Compound  Method  Remark  Electron barrier [eV]
TaSe₂–PdSe₂ monolayer interface  ML-r2SCAN+rVV10 with HSE06 band edges  this method failed a lab check  1.67
Rh(111)–ZrS₃ monolayer interface  ML-r2SCAN+rVV10 with HSE06 band edges  this method failed a lab check  0.34